Estimates for ideal, clean interfaces

surrogate r²SCAN+rVV10 run on orthorhombic CrB(010)/body-centered tetragonal In(101) stack finished: work of separation = 3.14 J/m²
surrogate r²SCAN+rVV10 run on cubic Si(110)/orthorhombic LiB3O5(100) stack finished: work of separation = 1.46 J/m²
surrogate r²SCAN+rVV10 run on cubic ScAl3(100)/hexagonal Ru(0001) stack finished: work of separation = 4.32 J/m²
surrogate r²SCAN+rVV10 run on P4132 Ta3Al2C(100) on I4/mmm Ba2ZrS4(001) (remark: this method failed a lab check: work of separation) finished: work of separation = 1.8 J/m²
surrogate r²SCAN+rVV10 run on cubic RbH(110)/orthorhombic Sc2Te3(001) stack finished: work of separation = 0.9 J/m²
surrogate r²SCAN+rVV10 run on hexagonal Hf3Al3C5(0001)/trigonal CaI2(0001) stack (remark: this method failed a lab check: work of separation) finished: work of separation = 0.29 J/m²
surrogate r²SCAN+rVV10 run on Cmcm ZrSi2(021) on P63/mmc Tc(0001) finished: work of separation = 4.12 J/m²
surrogate r²SCAN+rVV10 run on tetragonal Hf3Te2(001)/tetragonal TiH2(101) stack finished: work of separation = 0.5 J/m²
surrogate r²SCAN+rVV10 run on P4/mbm V3B2(100) on Pm-3m Mg3NF3(100) (remark: this method failed a lab check: work of separation) finished: work of separation = 2.25 J/m²
surrogate r²SCAN+rVV10 run on Fm-3m Au(110) on P4/nmm ZrSiS(001) finished: work of separation = 0.96 J/m²
surrogate r²SCAN+rVV10 run on fcc Cu(111)/anti-ThCr2Si2-type Gd2BiO2(001) stack finished: work of separation = 2.47 J/m²
surrogate r²SCAN+rVV10 run on Pm-3n Nb3Te(111) on Fm-3m Na2O(111) (remark: this method failed a lab check: work of separation) finished: work of separation = 1.81 J/m²
surrogate r²SCAN+rVV10 run on bcc Li(111)/cubic SrO(100) stack (remark: this method failed a lab check: work of separation) finished: work of separation = 0.93 J/m²
surrogate r²SCAN+rVV10 run on cubic Nb3Pt(111)/tetragonal Ni3P(110) stack finished: work of separation = 3.94 J/m²
surrogate r²SCAN+rVV10 run on tetragonal Ta2Se(001)/hexagonal SrAgP(10-10) stack (remark: this method failed a lab check: work of separation) finished: work of separation = 0.46 J/m²
surrogate r²SCAN+rVV10 run on P63/mmc Ta4AlC3(0001) on P63/mmc Dy(10-11) finished: work of separation = 3.14 J/m²
surrogate r²SCAN+rVV10 run on Cmcm TiSi2(021) on I-42d CuInSe2(101) (remark: this method failed a lab check: work of separation) finished: work of separation = 1.24 J/m²
surrogate r²SCAN+rVV10 run on P63/mmc Ti(0001) on R-3 CaPdF6(11-20) (remark: this method failed a lab check: work of separation) finished: work of separation = 7.98 J/m²
surrogate r²SCAN+rVV10 run on film of Rh(001) on PtCoO2(11−20) (remark: this method has passed no lab check, and failed one on pairs that react) finished: work of separation = 2.99 J/m²
surrogate r²SCAN+rVV10 run on cubic CdS(110)/cubic KMgF3(100) stack finished: work of separation = 0.45 J/m²
surrogate r²SCAN+rVV10 run on orthorhombic ScSi(010)/rhombohedral CdCN2(01-12) stack (remark: this method failed a lab check: work of separation) finished: work of separation = 1.6 J/m²
surrogate r²SCAN+rVV10 run on cubic YIr2(110)/rhombohedral Ga2O3(01-12) stack (remark: this method failed a lab check: work of separation) finished: work of separation = 2.5 J/m²
surrogate r²SCAN+rVV10 run on zinc-blende ZnTe(100)/rock-salt LiH(100) stack finished: work of separation = 0.43 J/m²
surrogate r²SCAN+rVV10 run on body-centered tetragonal In(101)/rhombohedral Pt3Te4(0001) stack finished: work of separation = 0.67 J/m²